ML-r2SCAN predicts that the (11-2) face of C12H20MgN2 (P-1) has an ionization energy of 4.36 eV.

ML-r2SCAN predicts that Ti4CoSi (P4/mcc) has an energy of formation of -0.40 eV/atom.

ML-r2SCAN predicts that GaPO3Se (P1) has a hole mass of 4.0 m_e.

ML-r²SCAN+rVV10 gives the (111) face of Ca3MgSe4 (P4/mmm) (from the bulk band edges) an ionization energy of 4.98 eV.

ML-r2SCAN predicts that IrPd4Pt19Cu8 (Cmmm) has a plasma frequency of 4.13 eV.

ML-r2SCAN predicts that Pd3SeO6 (Ia-3) has a bulk modulus of 173 GPa.

ML-r2SCAN predicts that YIn (Cmcm) has a mean linear thermal expansion at 300 K of 12.3 ppm/K.

ML-r2SCAN predicts that ZrTaC2 (R-3m) has a phonon-limited resistivity at 300 K of 17.0 μΩ cm.